Estimates from a network trained on simulations for real and hypothetical materials.

Calculations on UCrAlO6 (#102) with ML-r2SCAN+U and HSE06 yield a largest thickness coupling k2 of 0.4 %.